# Properties predicted by machine learning

Hg3SbS4I in P63mc was studied in ML-DFT (r2SCAN), where its largest shear d equals 15 pC/N.